Surrogate-model predictions

Compound; Symmetry; Case; Theory; Pair binding energy (isolated defects minus complex) for (Al_Hf–vanadium_i)⁻² formed from Al_Hf⁻¹ + vanadium_i⁻¹ [eV]
HfO2; Pca21; Al on Hf's site next to interstitial vanadium (V, which isn't a vacancy); ML-predicted HSE06; 0.3